Rough figures, taken from calculations and perturbed at random

{"formula": "m-hafnium oxide", "case": "Zr_Hf-Y_Hf", "xc": "approximate HSE06", "binding energy (Y_Hf⁰ + Zr_Hf⁰ → (Y_Hf–Zr_Hf)⁰, positive if bound) [eV]": 0.12}
{"formula": "α-alumina", "sg": "R3̄c, rhombohedral", "case": "v_O-Cl_O", "xc": "approximate HSE06", "remark": "the host may rearrange around Cl_O–v_O(-2); a lower state of Cl_O–v_O(-2) may be missing; the host may rearrange around Cl_O(-1)", "binding energy (Cl_O⁻¹ + v_O⁻¹ → (Cl_O–v_O)⁻², positive if bound) [eV]": 1.73}